Machine-learning estimates, not calculations

| formula | theory | remark | interfacial work of separation [J/m^2] |
|---|---|---|---|
| RuB₂(001)/RbLuO₂(0001) interface | estimated r²SCAN+rVV10 | this method failed a lab check: work of separation | 0.47 |
| Ti₂AlN(0001)/WN(101̄0) interface | estimated r²SCAN+rVV10 | - | 4.86 |
| hexagonal C(0001)/YbIn(111) interface | estimated r²SCAN+rVV10 | - | 0.8 |
| Ca(111)/WSi₂(101) (molybdenum disilicide structure) interface | estimated r²SCAN+rVV10 | this method has passed no lab check, and failed one on pairs that react | 2.49 |
| Th₃Sb₄(110)/Th₂N₂Te(102) interface | estimated r²SCAN+rVV10 | - | 1.04 |
| Li(111)/NiMnSb(111) interface | estimated r²SCAN+rVV10 | - | 1.95 |
| Mo₅Si₃(101)/ZrIr₃(111) interface | estimated r²SCAN+rVV10 | - | 4.98 |
| Fm-3m Ag(100) on I23 Bi12GeO20(110) | estimated r²SCAN+rVV10 | this method failed a lab check: work of separation | 0.68 |
| YGe(111)/OsSi(110) interface | estimated r²SCAN+rVV10 | this method failed a lab check: work of separation | 2.87 |
| Pnma SrCaSi(001) on R-3m RbSmS2(0001) | estimated r²SCAN+rVV10 | - | 0.7 |
| Pb(001)/Sr-terminated SrSnO₃(010) (orthorhombic perovskite structure) interface | estimated r²SCAN+rVV10 | this method failed a lab check: a work of adhesion's change between two substrates | 0.48 |
| Pd₁₆S₇(110)/SiTe₂(011̄1) interface | estimated r²SCAN+rVV10 | - | 1.88 |
| Sc₂Te₃(001)/tetragonal PbTiO₃(100) interface | estimated r²SCAN+rVV10 | - | 0.92 |
| V(110)/BP(110) interface | estimated r²SCAN+rVV10 | this method failed a lab check: work of separation | 3.97 |
| Fm-3m LaMg3(100) on Fd-3m LaRh2(110) | estimated r²SCAN+rVV10 | - | 2.78 |
| LaOCl(001)/AlP(100) interface | estimated r²SCAN+rVV10 | - | 0.34 |
| Ta(110)/MgWO₄(1̄11) (wolframite structure) interface | estimated r²SCAN+rVV10 | this method failed a lab check: a work of adhesion's change between two substrates | 2.22 |
| W₂C(010)/Tl₂O(0001) interface | estimated r²SCAN+rVV10 | this method failed a lab check: work of separation | 1.58 |
| Ge₂As₂Te₅(0001)/RbTmO₂(0001) interface | estimated r²SCAN+rVV10 | - | 0.32 |
| Ni₂Si(001)/In(110) interface | estimated r²SCAN+rVV10 | - | 2.39 |
| CrO₂(101)/Ti₂InN(0001) interface | estimated r²SCAN+rVV10 | - | 5.5 |
| Al(100)/YIr₂(100) interface | estimated r²SCAN+rVV10 | - | 4.06 |
| Bi(0001)/Al-terminated Ti₂AlN(0001) (211 MAX structure) interface | estimated r²SCAN+rVV10 | this method has passed no lab check, and failed one on pairs that react | 0.73 |
| Ru(0001) on B-ended W2B(001) (CuAl2 structure) | estimated r²SCAN+rVV10 | this method has passed no lab check, and failed one on pairs that react | 4.98 |
| Rh(111)/SrSn(001) interface | estimated r²SCAN+rVV10 | - | 2.41 |
| Cd(0001) on SrO(001) (rock salt structure) | estimated r²SCAN+rVV10 | this method failed a lab check: a work of adhesion's change between two substrates | 0.72 |
| TiC(100)/ScNi₂(100) interface | estimated r²SCAN+rVV10 | - | 3.1 |
| Nb₂Se(001)/ZrSi₂(021) interface | estimated r²SCAN+rVV10 | - | 1.19 |
| Mo₂C(010)/LiOH(001) interface | estimated r²SCAN+rVV10 | this method failed a lab check: work of separation | 0.97 |
| PdTe(0001)/Cu(110) interface | estimated r²SCAN+rVV10 | - | 2.82 |
| Yb₃Si₅(101̄1)/BaAgSb(101̄0) interface | estimated r²SCAN+rVV10 | this method failed a lab check: work of separation | 0.98 |
| Ni(001)/LaScO₃(010) (orthorhombic perovskite structure) interface | estimated r²SCAN+rVV10 | this method failed a lab check: a work of adhesion's change between two substrates | 1.69 |